Estimates, from a fitted model

# ML-estimated χ [eV]; ML-estimated Debye temperature θ_D [K]
Sn15Zn2Ca7P26 | 3.7, 296
HgH5S2CCl3 | 3.3, 154
Mg2.9Zn0.1As2 | 3.1, 323
BaPbCu2Se4 | 3.8, 193
O15Pr2Sc8 | 1.5, 608
CH6IBaBr3 | 2.1, 152
TiBaN2 | 1.7, 381
InSe0.03S0.97 | 4.8, 209